Machine-learning estimates, not calculations

| compound | space group | case | functional | remark | result |
|---|---|---|---|---|---|
| wurtzite gallium(III) nitride | P63mc, No. 186 | tantalum–zinc defect pair (TaGa–ZnGa) | ML-estimated hybrid DFT (HSE06) | shallow levels aren't counted | E(+1/0) - E_VBM 2.96 eV |
| diamond (carbon) | - | chromium–hydrogen defect pair (Cr(i)–H(i)) | ML-predicted hybrid DFT (HSE06) | - | binding energy (positive = bound) for neutral pair from neutral constituents 3.53 eV |
| HfO2 (hafnium dioxide) | P21/c, No. 14 | N(i) diffusion, monoclinic, 3- charge state | surrogate hybrid DFT (HSE06) | - | migration barrier 2.27 eV |
| θ-aluminium oxide | - | carbon–strontium defect pair (CO–SrAl) | ML-estimated hybrid DFT (HSE06) | shallow levels aren't counted | E(+1/0) - E_VBM 3.33 eV |
| cubic Sc2O3 | Ia-3 | S on O's site next to interstitial Be | ML-estimated hybrid DFT (HSE06) | - | binding energy (positive = bound) for S(O) (q = 0) + Be(i) (q = +2) → (S(O)-Be(i)) (q = +2) 0.3 eV |
| SiC | P63mc | Re migration by the interstitial mechanism, 4H, charge +1 | estimated DFT (r2SCAN) | - | migration barrier 2.91 eV |
| Si (elemental silicon) | Fd-3m, No. 227 | cadmium–vacancy pair moving on the silicon sublattice, diamond-cubic, 2+ charge state | ML-estimated DFT (r2SCAN) | - | migration barrier 1.45 eV |
| zincblende indium(III) phosphide | F-43m, No. 216 | boron–chlorine defect pair (B(In)–Cl(i)) | surrogate hybrid DFT (HSE06) | shallow levels aren't counted | E(+1/0) - E_VBM 0.94 eV |
| HfSiO4 (hafnium orthosilicate) | I41/amd, No. 141 | Ag(i) diffusion, zircon-type, 1- charge state | ML-predicted DFT (r2SCAN) | - | migration barrier 0.24 eV |
| wurtzite ZnO | P63mc | vacancy of O next to interstitial Fe | estimated hybrid DFT (HSE06) | - | binding energy (positive = bound) for Fermi energy at the valence band edge -1.82 eV |
| m-zirconium oxide | - | chlorine–zirconium defect pair (Cl(O)–Zr(i)) | estimated hybrid DFT (HSE06) | - | binding energy (positive = bound) for neutral pair from neutral constituents 0.61 eV |
| MgO (magnesia) | Fm-3m, No. 225 | Nb(i) diffusion, rock-salt, 5+ charge state | ML-DFT (r2SCAN) | - | migration barrier 3.15 eV |
| HfZrO4 | Pc | B on Hf's site next to Ti on Zr's site, an ordered alloy | surrogate hybrid DFT (HSE06) | shallow levels aren't counted | E(-3/-4) - E_VBM 5.48 eV |
| rutile stannic oxide | P42/mnm, No. 136 | scandium–tantalum defect pair (ScSn–TaSn) | surrogate hybrid DFT (HSE06) | - | binding energy (positive = bound) for Sc(Sn) (q = -1) + Ta(Sn) (q = +1) → (Sc(Sn)-Ta(Sn)) (q = 0) 0.74 eV |
| CuAu-type In0.5Ga0.5As | - | antimony–zinc defect pair (SbIn–ZnIn), an ordered alloy | ML-hybrid DFT (HSE06) | - | binding energy (positive = bound) for Sb(In) (q = +2) + Zn(In) (q = -1) → (Sb(In)-Zn(In)) (q = +1) 0.51 eV |
| α-quartz SiO2 | P3221 | interstitial F next to interstitial Li | ML-predicted hybrid DFT (HSE06) | - | binding energy (positive = bound) for Fermi energy at the conduction band edge -0.19 eV |
| BN | F-43m | Ga on B's site next to Sc on B's site | surrogate hybrid DFT (HSE06) | - | binding energy (positive = bound) for Ga(B) (q = 0) + Sc(B) (q = 0) + h⁺ → (Ga(B)-Sc(B)) (q = +1) -0.15 eV |
| ZnTe (zinc telluride) | F-43m, No. 216 | tantalum–vacancy pair moving on the zinc sublattice, zinc-blende, 1+ charge state | estimated DFT (r2SCAN) | - | migration barrier 1.58 eV |
| Ga2O3 (gallia) | C2/m, No. 12 | Mn(i) diffusion, β-phase, neutral charge state | ML-estimated DFT (r2SCAN) | - | migration barrier 0.09 eV |
| rhombohedral perovskite lanthanum aluminum oxide | - | magnesium–phosphorus defect pair (MgLa–PAl) | ML-hybrid DFT (HSE06) | shallow levels aren't counted | E(+2/+1) - E_VBM 0.17 eV |
| cuprite dicopper oxide | - | fluorine–nitrogen defect pair (FO–NO) | surrogate hybrid DFT (HSE06) | - | binding energy (positive = bound) for F(O) (q = +1) + N(O) (q = 0) → (F(O)-N(O)) (q = +1) 0.07 eV |
| Au | Fm-3m | Mo migration by the vacancy mechanism, fcc, on Au's site, paired with a vacancy of Au | ML-estimated DFT (r2SCAN) | - | migration barrier 1.04 eV |
| CdTe (cadmium(II) telluride) | F-43m, No. 216 | nitrogen–vacancy pair moving on the tellurium sublattice, zinc-blende, 1+ charge state | ML-estimated DFT (r2SCAN) | - | migration barrier 1.53 eV |